At the ML-DFT-r2SCAN level, Sr2ZnMnO2Se2 (space group P3m1) (at 300 K) shows a lattice thermal conductivity without isotope scattering of 4.5 W/(m K).
At the ML-DFT-r2SCAN level, SrGeSi3O9 (space group P-6c2) (at 300 K) shows a lattice thermal conductivity without isotope scattering of 4.5 W/(m K).